Estimated by a model fitted to DFT

- Rh(001) on a PtSi(111) (MnP type) substrate: estimated r²SCAN+rVV10 (remark: this method has passed no lab check, and failed one on pairs that react) interface separation energy 4.29 J/m²
- cubic TiIr$_{3}$(111)/orthorhombic SiS$_{2}$(100) stack: estimated r²SCAN+rVV10 (remark: this method failed a lab check: work of separation) work of separation per unit area 1.74 J/m²
- P63mc MoN(11-20) on P63/mmc Hf2S(0001): estimated r²SCAN+rVV10 work of separation per unit area 4.66 J/m²
- cubic RuAl(110)/cubic BaNbO$_{3}$(111) stack: estimated r²SCAN+rVV10 work of separation per unit area 3.01 J/m²